Machine-learning estimates for known or invented materials:

* Sc2TaV2Ni2Rh4 in R3m, #160: ML-DFT (r2SCAN) localised surface plasmon Q factor (−ε1/ε2) for 633 nm light 0.03
* Ca2Y2Zn15 in R-3m, #166: ML-DFT (r2SCAN) localised surface plasmon Q factor (−ε1/ε2) for 633 nm light 0.26